formula  symmetry  case  theory  remark  result
a-Sc27.7Si10.2O62  -  -  an ML model of a learned potential  -  mass per unit volume 3.46 g cm⁻³
RbK2AmV2O8  P-3m1, no. 164  -  ML-G0W0 with spin-orbit coupling  -  predicted Eg 3.19 eV
a-Al–Si–Ta–O–N (27.9 at.% Al, 12.1 at.% Si, 1.7 at.% Ta, 35 at.% O and 23.4 at.% N)  -  -  ML-r2SCAN meta-GGA  a learned potential made the glass  predicted electronic band gap taking tail states into account 3.07 eV
C28H36N2  P-1  (001) surface  ML-r²SCAN+rVV10  -  ionization energy 4.20 eV
LaCrO4  I4_1/amd, no. 141  neutral missing O atom (v_O), at the O-rich extreme  ML-r²SCAN+U  -  formation enthalpy 4.09 eV
N-terminated diamond(111) with a Hf overlayer  -  -  ML-r²SCAN with HSE06 band edges  this method failed a lab check  electron injection barrier 3.28 eV
CsK2H3  P-3m1, no. 164  -  ML-r²SCAN+rVV10  -  hole effective mass mh* 1.18 m₀
TiCr5Ga2  P-4m2, no. 115  -  ML-r2SCAN meta-GGA  -  Drude plasma frequency 2.34 eV
Cd4Ru3O10  C2/m, no. 12  -  ML-PBEsol+U  without LO-TO splitting  highest phonon wavenumber at q = 0 (without LO–TO splitting) 677 1/cm
Fddd TiGe2(111) on R-3m AgScO2(01-12)  -  -  ML-r²SCAN+rVV10  this method failed a lab check  interfacial work of separation 0.95 J m⁻²
Hf2Nb3Ge4  Pnma  (001) surface  ML-r2SCAN meta-GGA  -  surface energy γ 1.93 J m⁻²
Ni4Rh2GaSi  P-4m2, no. 115  -  ML-r2SCAN meta-GGA  -  predicted Eg 0.00 eV
TbFe2Co4Ir6  P-3m1  (0001) surface  ML-r2SCAN meta-GGA  -  surface energy γ 2.10 J m⁻²
rhombohedral KLaO2(10-14)/DyOCl(001) (P4/nmm) interface  -  -  ML-r²SCAN+rVV10 with HSE06 band edges  4f levels left out  hole barrier from KLaO2 into DyOCl 3.36 eV
Zr3Ga4C6  R-3m, no. 166  Ga–Zr exchange defect, charge: 0  ML-r2SCAN meta-GGA  -  defect formation energy E_form of a closely spaced antisite pair 3.27 eV
Tl4SnSe4  P21/c  -  ML-r²SCAN+rVV10  -  predicted Eg 1.42 eV
orthorhombic Bi2MoO6(110) on top of cubic SrO(100), coincidence cell 2  -  -  ML-r²SCAN+rVV10  this method failed a lab check  interfacial work of separation 0.81 J m⁻²
amorphous In21Ga17Si16Te46  -  -  ML-r²SCAN+rVV10  a learned potential made the glass  Young's modulus 33.0 GPa
Bi8GeF6  C2/m, no. 12  (2 0 -1) slab  ML-r2SCAN meta-GGA  -  ionization energy 4.80 eV
In2TeSeS  P2_1/m, no. 11  (1 0 1) slab  ML-r²SCAN+rVV10  -  ionization energy 5.95 eV
NdTi8O7  Cmmm, no. 65  O interstitial migration, path: the easiest  ML-r²SCAN on a learned potential's paths  -  migration barrier Em 1.70 eV
In3Pd4Au2Se9  R-3m, no. 166  -  an ML model of the bands' velocities (r²SCAN, with PBEsol's spin-orbit correction)  -  ħω_p (r²SCAN) 2.35 eV
amorphous Si74Sn26 oxide  -  -  ML-r²SCAN+rVV10  a learned potential made the glass  Young's modulus 68 GPa
MgS1−xSex (x = 0.125)/HgxMg1−xS (x = 0.125) interface, (001) orientation, at the in-plane lattice constant of InP  -  -  ML-HSE06 + SOC  this method failed a lab check  hole barrier from MgS0.875Se0.125 into Hg0.125Mg0.875S -0.17 eV